Values estimated by a neural network (not first-principles results)

formula  functional  remark  conduction band lineup (second layer measured from the first layer) [eV]
GaAs/Al0.875Ga0.125As0.9375Sb0.0625 interface on In0.125Ga0.875As(001)  ML-HSE06 with spin–orbit coupling  this method failed a lab check  0.24
InP/MgS0.3125Se0.4375Te0.25 interface on InP(001)  ML-HSE06 with spin–orbit coupling  this method failed a lab check  0.84
GaP/GaAs interface on GaP(001)  ML-HSE06 with spin–orbit coupling  this method failed a lab check  -0.07
InGaSb (In fraction 0.1875)/InAlAs (In fraction 0.0625) interface on InAs(001)  ML-HSE06 with spin–orbit coupling  this method failed a lab check  -0.04
InAs0.9375P0.0625/InAs0.625P0.375 on InP(001)  ML-HSE06 with spin–orbit coupling  this method failed a lab check  0.15
Si0.25Ge0.75/Si0.90625Sn0.09375 on GaAs(110)  ML-HSE06 with spin–orbit coupling  this method failed a lab check  -0.31
AlP0.8125Sb0.1875/Al0.0625Ga0.9375As0.5P0.5 on GaAs(110)  ML-HSE06 with spin–orbit coupling  this method failed a lab check  0.35
InAs0.375P0.5625Sb0.0625/AlAs interface on In0.0625Al0.8125Ga0.125As0.9375Sb0.0625(001)  ML-HSE06 with spin–orbit coupling  this method failed a lab check  0.54
InGaAs (In fraction 0.4375)/GaP interface on In0.125Ga0.875As(001)  ML-HSE06 with spin–orbit coupling  this method failed a lab check  0.35
In0.125Ga0.875As0.6875Sb0.3125/In0.3125Al0.5Ga0.1875As0.625P0.375 interface on InP(001)  ML-HSE06 with spin–orbit coupling  this method failed a lab check  0.45
SiGe (Ge fraction 0.25)/AlGaAs (Al fraction 0.5) interface on Si0.75Ge0.25(001)  ML-HSE06 with spin–orbit coupling  this method failed a lab check  0.38
Cd0.125Mg0.875Se0.875Te0.125/CdMgSe (Cd fraction 0.3125) interface on CdS0.125Se0.875(001)  ML-HSE06 with spin–orbit coupling  this method failed a lab check  -0.27
In0.9375Al0.0625As0.125P0.875/AlAs interface on InP(001)  ML-HSE06 with spin–orbit coupling  this method failed a lab check  0.31
In0.125Al0.875As0.125Sb0.875/AlGaAs (Al fraction 0.5) interface on InP(001)  ML-HSE06 with spin–orbit coupling  this method failed a lab check  -0.17
InGaSb (In fraction 0.4375)/In0.125Al0.75Ga0.125Sb interface on InAs(001)  ML-HSE06 with spin–orbit coupling  this method failed a lab check  0.51
Al0.25Ga0.75Sb/Si0.90625Sn0.09375 on InAs(001)  ML-HSE06 with spin–orbit coupling  this method failed a lab check  -0.98